Properties predicted by machine learning for possibly hypothetical materials (not first-principles results)

When Ca3Y2MgSi7Au7 (Imm2) is calculated with ML-r2SCAN, the √⟨v_F²⟩ is 5.56 ×10⁵ m/s.
We ran ML-r²SCAN+rVV10 on WMnTeS₃ (P3m1) and found that its √⟨v_F²⟩ is 2.04 ×10⁵ m/s.
When YSc₃Mg (Pm3̄m) is calculated with ML-r2SCAN, the √⟨v_F²⟩ is 2.20 ×10⁵ m/s.
We ran ML-r2SCAN on B₂OBi (C2/c) and found that its √⟨v_F²⟩ is 10.5 ×10⁵ m/s.
We ran ML-r2SCAN on SrCoZrS₃ (Cmcm) and found that its √⟨v_F²⟩ is 2.27 ×10⁵ m/s.
We ran ML-r2SCAN on ZnCo₄Ga₈ (I4/mmm) and found that its √⟨v_F²⟩ is 3.97 ×10⁵ m/s.
When Li₃AgZn (Cmcm) is calculated with ML-r2SCAN, the √⟨v_F²⟩ is 8.7 ×10⁵ m/s.
We ran ML-r2SCAN on La₂IrPd (Amm2) and found that its √⟨v_F²⟩ is 5.90 ×10⁵ m/s.
We ran ML-r2SCAN on TmCuAs2 (P4/nmm) and found that its √⟨v_F²⟩ is 10.7 ×10⁵ m/s.
We ran ML-r2SCAN on La₂HfPt₄B₃ (P4̄m2) and found that its √⟨v_F²⟩ is 3.76 ×10⁵ m/s.
We ran ML-r2SCAN on ordered Mg₁.₅Zn₃.₅Pd (R3̄m) and found that its √⟨v_F²⟩ is 8.0 ×10⁵ m/s.
When Co₂HPd (P4/mmm) is calculated with ML-r2SCAN, the √⟨v_F²⟩ is 4.43 ×10⁵ m/s.
We ran ML-r2SCAN on Hf₂Zr₃Nb₃Sb₄As₄ (P4/mmm) and found that its √⟨v_F²⟩ is 4.28 ×10⁵ m/s.
We ran ML-r2SCAN on Th₅Fe₄Cu₇Rh₃ (P4/mmm) and found that its √⟨v_F²⟩ is 2.59 ×10⁵ m/s.
When CaTi₂Ag₂ (I4/mmm) is calculated with ML-r2SCAN, the √⟨v_F²⟩ is 3.31 ×10⁵ m/s.
When Ba₄Zn₃In (Pmm2) is calculated with ML-r2SCAN, the √⟨v_F²⟩ is 3.16 ×10⁵ m/s.
When Mn₃CuAl₄ (Pmmm) is calculated with ML-r2SCAN, the √⟨v_F²⟩ is 3.80 ×10⁵ m/s.
When InNi₄Pd₈ (I4/mmm) is calculated with ML-r2SCAN, the √⟨v_F²⟩ is 3.56 ×10⁵ m/s.
We ran ML-r2SCAN on Ba2PdAs2 (C2/m) and found that its √⟨v_F²⟩ is 3.21 ×10⁵ m/s.
We ran ML-r2SCAN on Ca₄FeCu₅Ni₃ (P4mm) and found that its √⟨v_F²⟩ is 3.80 ×10⁵ m/s.
When La₄MgNb₃N₈ (R3̄m) is calculated with ML-r2SCAN, the √⟨v_F²⟩ is 5.16 ×10⁵ m/s.
We ran ML-r2SCAN on MgIr₂Sn (Fm3̄m) and found that its √⟨v_F²⟩ is 5.76 ×10⁵ m/s.
We ran ML-r2SCAN on Pd2NiZn (P4/mmm) and found that its √⟨v_F²⟩ is 4.33 ×10⁵ m/s.
We ran ML-r2SCAN on Au₈PdAg₂ (C2/m) and found that its √⟨v_F²⟩ is 11.4 ×10⁵ m/s.